Machine-learning estimates, not calculations

[ML-estimated HSE06 hybrid DFT] baddeleyite-type hafnium oxide, pair made of a K substitutional on Hf and a Sc substitutional on Hf (K_Hf–Sc_Hf) (remark: shallow levels aren't counted): (0/-) acceptor level above the valence band = 1.17 eV